{"compound": "BeCd₂ZnSe₄", "space_group": "I-4", "method": "ML-r2SCAN+rVV10 and r2SCAN", "highest polar longitudinal optical phonon frequency [cm⁻¹]": 478}